Estimates, from a fitted model

Table. ML-estimated isotropic shear modulus [GPa].
BBrF6 = 7.0
Y2Zr2O7 (Fd-3m) = 91
In1.6Mg0.4Fe0.49Ge0.5Ga0.01 = 36.1
Y2Ca3Ti0.06B5.94 = 50.0
Bi3Pt2 (P4/mmm) = 27.6
RbCaCl3 = 12.5
Tl2Fe2H8Se4Br2O13 = 14.9
ZnMg = 27.7